compound, symmetry, method, phonon-limited resistivity at 300 K [μΩ cm]
Sn9Ga2Dy5, "Immm, no. 71", ML-r2SCAN meta-GGA, 35.9
CdAg2, "C2/c, no. 15", ML-DFT (PBEsol), 3.80
Sn3Pd8, "C2/m, no. 12", ML-r2SCAN meta-GGA, 13.7
Zr15ScAl4Cr3Ni, R-3m, ML-r2SCAN meta-GGA, 181